Estimates for ideal, clean interfaces

At the ML-estimated r2SCAN+rVV10 level, the rhombohedral Bi4Se3 (0001)/tetragonal BaO2 (001) interface (remark: this method failed a lab check: work of separation) shows a W_sep of 0.39 J/m². According to ML-estimated r2SCAN+rVV10, the cubic LaPt2 (100)/orthorhombic CaZrO3 (010) interface (remark: this method failed a lab check: work of separation) has a W_sep of 2.22 J/m². At the ML-estimated r2SCAN+rVV10 level, P-3m1 Ta2C(0001) on I-42d CdGeAs2(110) (remark: this method failed a lab check: work of separation) shows a W_sep of 3.14 J/m². According to ML-estimated r2SCAN+rVV10, the rhombohedral PdCoO2 (01-12)/C15 YNi2 (110) interface has a W_sep of 3.11 J/m². According to ML-estimated r2SCAN+rVV10, the cubic ThN (100)/rhombohedral MoB2 (01-12) interface has a W_sep of 2.92 J/m². At the ML-estimated r2SCAN+rVV10 level, the bcc W (100)/X1-La2SiO5 (010) interface (remark: this method failed a lab check: work of separation) shows a W_sep of 1.59 J/m². According to ML-estimated r2SCAN+rVV10, the Ir (001)–Si-terminated 312 MAX-structured Ti3SiC2 (0001) interface (remark: this method has passed no lab check, and failed one on pairs that react) has a W_sep of 6.05 J/m². At the ML-estimated r2SCAN+rVV10 level, the rhombohedral Ti8C5 (01-12)/tetragonal ZnGa2Te4 (100) interface (remark: this method failed a lab check: work of separation) shows a W_sep of 1.61 J/m². According to ML-estimated r2SCAN+rVV10, the rhombohedral LiRhO2 (10-14)/chalcopyrite AgAlTe2 (101) interface has a W_sep of 1 J/m². At the ML-estimated r2SCAN+rVV10 level, Pm-3m Ti3AlC(110) on Fm-3m Rb2O(110) (remark: this method failed a lab check: work of separation) shows a W_sep of 1.64 J/m². At the ML-estimated r2SCAN+rVV10 level, the bcc Cs (100)/hexagonal Ho (0001) interface shows a W_sep of 0.61 J/m². According to ML-estimated r2SCAN+rVV10, I4/mmm Ba2ZnN2(110) on P63/mmc SrIn2P2(0001) has a W_sep of 1.4 J/m². At the ML-estimated r2SCAN+rVV10 level, the hexagonal PdTe (10-10)/tetragonal BaHfN2 (001) interface (remark: this method failed a lab check: work of separation) shows a W_sep of 0.88 J/m². At the ML-estimated r2SCAN+rVV10 level, the rhombohedral Ni3S2 (10-11)/fluorite CaF2 (111) interface (remark: this method failed a lab check: work of separation) shows a W_sep of 0.35 J/m². At the ML-estimated r2SCAN+rVV10 level, Fm-3m Pd(111) on Pnma SrIn2O4(001) (remark: this method failed a lab check: work of separation) shows a W_sep of 1.63 J/m². According to ML-estimated r2SCAN+rVV10, the hexagonal TaB2 (0001)/cubic Co2MnGa (110) interface has a W_sep of 5.02 J/m². According to ML-estimated r2SCAN+rVV10, the rhombohedral LaCuO2 (11-20)/tetragonal BaS3 (101) interface has a W_sep of 0.62 J/m². At the ML-estimated r2SCAN+rVV10 level, the C49 ZrSi2 (021)/rhombohedral Sb2Te3 (0001) interface (remark: this method failed a lab check: work of separation) shows a W_sep of 0.62 J/m². According to ML-estimated r2SCAN+rVV10, the perovskite Ti3AlC (110)/TaN (11-20) (P-6m2) interface has a W_sep of 4.99 J/m². At the ML-estimated r2SCAN+rVV10 level, I41/amd WB(001) on P63mc GaN(10-10) (remark: this method failed a lab check: work of separation) shows a W_sep of 2.3 J/m². At the ML-estimated r2SCAN+rVV10 level, Fm-3m HoAs(100) on Fm-3m CaS(100) (remark: this method failed a lab check: work of separation) shows a W_sep of 1.38 J/m². According to ML-estimated r2SCAN+rVV10, the bcc V (111)/fcc Au (111) interface has a W_sep of 3.62 J/m². According to ML-estimated r2SCAN+rVV10, Pm-3m BaNbO3(100) on Fm-3m Pt(111) has a W_sep of 3.46 J/m². At the ML-estimated r2SCAN+rVV10 level, I41/amd HfSiO4(100) on I-42d ZnSnAs2(101) shows a W_sep of 0.53 J/m².